These calculated values have been blurred a little, so none is exact

wurtzite BeO, Si_i migration, neutral; approximate r2SCAN (remark: The test that the top is a first-order saddle didn't settle); migration energy for two-dimensional diffusion in the (0 0 1) plane 0.77 eV
HfO2 (Pca21), Al migration by the interstitial mechanism, polar orthorhombic, charge +1; approximate r2SCAN; energy barrier for migration along [0 0 1] 1.99 eV
diamond-cubic C, Cu_i migration, +1 charge state; approximate HSE06 (remark: The lowest form's or the saddle's largest moves, in the smaller cell and then in HSE06, add up to over 0.8 Å, so HSE06's value is less sure); barrier to long-range migration in three dimensions 0.44 eV
Te1 Zn1, Ta_i migration, +1 charge state, unpaired electrons: 2; approximate r2SCAN (remark: The search reached its limit of time before it had tried every likely hop, so a lower path is likelier than usual); barrier to long-range migration in three dimensions 0.81 eV
zinc-blende ZnS, Cu–vacancy pair moving on the Zn sublattice, -2 charge state, unpaired electrons: 1; approximate r2SCAN; barrier to long-range migration in three dimensions 0.96 eV
bixbyite Sc2O3, La_i migration, +3 charge state; approximate r2SCAN; barrier to long-range migration in three dimensions 2.47 eV
C54 TiSi2, Ta–vacancy pair moving on the Ti sublattice; approximate r2SCAN; barrier to long-range migration in three dimensions 4.98 eV
zinc-blende BAs, Ta_i migration, +1 charge state; approximate HSE06; barrier to long-range migration in three dimensions 3.64 eV
GaN (P63mc), Ge migration by the interstitial mechanism, wurtzite, charge +2; approximate HSE06; migration energy for two-dimensional diffusion in the (0 0 1) plane 0.98 eV
WSe2 (P63/mmc), La migration by the interstitial mechanism, bulk 2H, charge +3; approximate r2SCAN (remark: r2SCAN's barrier changed by -0.38 eV from the smaller supercell to the larger, so it may not be converged in the cell's size); migration energy for two-dimensional diffusion in the (0 0 1) plane 1.74 eV
bixbyite Y2O3, Ga_i migration, +1 charge state; approximate r2SCAN; barrier to long-range migration in three dimensions 0.39 eV
MoS2 (P63/mmc), Fe migration by the interstitial mechanism, bulk 2H, charge 0, unpaired electrons: 2; approximate HSE06 (remark: By the program's test, r2SCAN's top is a crossing of two electronic states, and not a smooth saddle; In r2SCAN, at the highest saddle, 1.0 electrons are in levels that lie above the host's conduction edge or under 0.15 eV below it, so they may be the host's, and the defect may not hold this charge there); migration energy for two-dimensional diffusion in the (0 0 1) plane 0.57 eV
Si2N2O (Cmc21), P migration by the interstitial mechanism, orthorhombic, charge +1; approximate r2SCAN; energy barrier for migration along [0 0 1] 0.96 eV
4H-SiC, Zr_i migration, neutral, unpaired electrons: 2; approximate r2SCAN (remark: If the spin changes on the way, to 0 unpaired electrons, the barrier in r2SCAN could be as low as 1.45 eV; If the spin changes on the way, to 0 unpaired electrons, the barrier in HSE06 could be as low as 1.50 eV); migration energy for two-dimensional diffusion in the (0 0 1) plane 1.42 eV
Cd1 Te1, Cl–vacancy pair moving on the Te sublattice, +3 charge state; approximate r2SCAN (remark: The guest and the vacancy have formal charges of one sign, so they may repel, and be kept together only by the definition; The lowest form's or the saddle's largest moves, in the smaller cell and then in HSE06, add up to over 0.8 Å, so HSE06's value is less sure); barrier to long-range migration in three dimensions 1.22 eV
θ-Al2O3, Ag_i migration, +1 charge state; approximate HSE06 (remark: The lowest form's or the saddle's largest moves, in the smaller cell and then in HSE06, add up to over 0.8 Å, so HSE06's value is less sure); energy barrier for migration along [0 1 0] 0.25 eV